A fitted model's guesses for real and hypothetical materials

Calculations on P21/c MoO2(10-1) on F-43m CdS(111)A with ML-r2SCAN+rVV10 (remark: this method failed a lab check) yield an ideal work of separation (W_sep) of 0.7 J m⁻².

With ML-r2SCAN+rVV10, we obtain for monoclinic TaAs2(100)/cubic Pd3Sn(111) (remark: this method failed a lab check) an ideal work of separation (W_sep) of 2.6 J m⁻².

Calculations on hexagonal TaB2(10-11)/chalcopyrite CuBS2(110) with ML-r2SCAN+rVV10 (remark: this method failed a lab check) yield an ideal work of separation (W_sep) of 1.0 J m⁻².

With ML-r2SCAN+rVV10, we obtain for cubic Laves phase MgCu2(111)/hexagonal YSF(0001) (remark: this method failed a lab check) an ideal work of separation (W_sep) of 1.0 J m⁻².

Calculations on trigonal ZrS2(0001)/orthorhombic SrSnO3(001) with ML-r2SCAN+rVV10 (remark: this method failed a lab check) yield an ideal work of separation (W_sep) of 0.5 J m⁻².

Calculations on trigonal MgCl2(0001)/high-temperature BaSiO3(001) with ML-r2SCAN+rVV10 (remark: this method failed a lab check) yield an ideal work of separation (W_sep) of 0.2 J m⁻².

With ML-r2SCAN+rVV10, we obtain for Pm-3m K3OI(100) on I-42d ZnSiAs2(101), fit 2 (remark: this method failed a lab check) an ideal work of separation (W_sep) of 1.3 J m⁻².

With ML-r2SCAN+rVV10, we obtain for cubic ZnTe(110)/cubic CdTe(110) (remark: this method failed a lab check) an ideal work of separation (W_sep) of 0.7 J m⁻².

Calculations on tetragonal Ba2TiSi2O8(110)/orthorhombic perovskite BaTiO3(010) with ML-r2SCAN+rVV10 (remark: this method failed a lab check) yield an ideal work of separation (W_sep) of 1.3 J m⁻².

Calculations on R-3 MgTiO3(10-14) on P-3m1 SnS2(0001) with ML-r2SCAN+rVV10 (remark: this method failed a lab check) yield an ideal work of separation (W_sep) of 0.3 J m⁻².

Calculations on rhombohedral ZnPdF6(01-12)/rhombohedral GeSb2Te4(0001) with ML-r2SCAN+rVV10 (remark: this method failed a lab check) yield an ideal work of separation (W_sep) of 0.4 J m⁻².

Calculations on P3221 SiO2(10-10) on C2/m AlNbO4(20-1), fit 3 with ML-r2SCAN+rVV10 (remark: this method failed a lab check) yield an ideal work of separation (W_sep) of 1.8 J m⁻².